At the ML-r2SCAN+rVV10 with HSE06 band edges level, a film of wurtzite-derived Mg2PN3 (100) on cubic Si (100) shows a valence offset (film less substrate) of -1.96 eV.